Learned estimates of DFT results for materials that may not exist:

[ML-r2SCAN+rVV10 with HSE06 band edges] HfSe2(0001) (P-3m1)/Pr2O2Se(01-11) (P-3m1) junction (remark: 4f levels left out): barrier height for holes going from HfSe2 to Pr2O2Se = -0.49 eV
[ML-r2SCAN+rVV10 with HSE06 band edges] BaZnOS(010) (Cmcm)/HfO2(111) (Fm-3m) junction: barrier height for holes going from BaZnOS to HfO2 = 1.27 eV
[ML-r2SCAN+rVV10 with HSE06 band edges] RbO(001) (Immm)/NaCl(100) (Fm-3m) junction: barrier height for holes going from RbO to NaCl = 5.33 eV
[ML-r2SCAN+rVV10 with HSE06 band edges] CaMoO4(001) (I41/a)/KHoS2(0001) (R-3m) junction (remark: 4f levels left out): barrier height for holes going from CaMoO4 to KHoS2 = -4.36 eV
[ML-r2SCAN+rVV10 with HSE06 band edges] I-42d CuGaS2(110) on Pnnm RuSb2(010): barrier height for holes going from CuGaS2 to RuSb2 = -0.29 eV
[ML-r2SCAN+rVV10 with HSE06 band edges] Pna21 BeSiN2(100) on P3121 GeO2(10-11): barrier height for holes going from BeSiN2 to GeO2 = 1.85 eV
[ML-r2SCAN+rVV10 with HSE06 band edges] R-3m CuInO2(11-20) on Fm-3m Rb2PbCl6(110): barrier height for holes going from CuInO2 to Rb2PbCl6 = 1.36 eV
[ML-r2SCAN+rVV10 with HSE06 band edges] P-3m1 PtS2(0001) on Pnma Sb2S3(100): barrier height for holes going from PtS2 to Sb2S3 = -0.09 eV
[ML-r2SCAN+rVV10 with HSE06 band edges] SrGeO3(10-1) (C2/c)/ZnIn2Se4(001) (I-4) junction, coincidence cell 2: barrier height for holes going from SrGeO3 to ZnIn2Se4 = -2.89 eV
[ML-r2SCAN+rVV10 with HSE06 band edges] CaO(100) (Fm-3m)/Si(110) (Fd-3m) junction, coincidence cell 2: barrier height for holes going from CaO to Si = -2.80 eV
[ML-r2SCAN+rVV10 with HSE06 band edges] Rb2SnCl6(111) (Fm-3m)/FeSi(100) (P213) junction: barrier height for holes going from Rb2SnCl6 to FeSi = -2.79 eV
[ML-r2SCAN+rVV10 with HSE06 band edges] Li2PdO2(001) (Immm)/BaZrN2(001) (P4/nmm) junction: barrier height for holes going from Li2PdO2 to BaZrN2 = -1.31 eV
[ML-r2SCAN+rVV10 with HSE06 band edges] P4/nmm LaOCl(001) on R-3m B6As(01-12): barrier height for holes going from LaOCl to B6As = -1.82 eV
[ML-r2SCAN+rVV10 with HSE06 band edges] CdSiAs2(110) (I-42d)/MnTe(10-10) (P63/mmc) junction: barrier height for holes going from CdSiAs2 to MnTe = -0.28 eV
[ML-r2SCAN+rVV10 with HSE06 band edges] La2O2Se(0001) (P-3m1)/Ho2O2Se(103) (I4/mmm) junction (remark: 4f levels left out): barrier height for holes going from La2O2Se to Ho2O2Se = -0.46 eV
[ML-r2SCAN+rVV10 with HSE06 band edges] Li3P(10-11) (P63/mmc)/Te(10-10) (P3121) junction: barrier height for holes going from Li3P to Te = -0.38 eV